Estimated by a model fitted to DFT

[ML-estimated r2SCAN] zinc-blende InP, vacancy-mediated C diffusion on the P sublattice, 2+ charge state: migration barrier = 2.18 eV
[ML-predicted r2SCAN] zinc-blende ZnSe, Ge diffusing interstitially, 2+ charge state: migration barrier = 0.85 eV
[estimated r2SCAN] rhombohedral YOF, S diffusing interstitially, 2+ charge state: migration barrier = 1.48 eV
[ML-predicted r2SCAN] fcc Rh, vacancy-mediated Pd diffusion on the Rh sublattice: migration barrier = 1.82 eV
[estimated r2SCAN] TiN [Fm-3m], Ta migration by the vacancy mechanism, rock-salt, on N's site, paired with a vacancy of N: migration barrier = 4.02 eV
[estimated r2SCAN] corundum Al2O3, Cr diffusing interstitially, 2+ charge state: migration barrier = 3.8 eV
[ML-HSE06] BN [P63/mmc], Nb migration by the interstitial mechanism, hexagonal, charge +2: migration barrier = 0.69 eV
[ML-r2SCAN] tetragonal ZrO2, Fe diffusing interstitially, 3+ charge state: migration barrier = 2.33 eV